Neural-network predictions for possibly hypothetical materials (not calculations)

Within an ML model of a dielectric-dependent hybrid with spin–orbit coupling, the AgSb0.5Nb0.5O3/lanthanum scandate interface (substrate: SrSnO3(001)) (remark: this method failed a lab check) is found to have an electron barrier from the first layer into the second of 2.60 eV.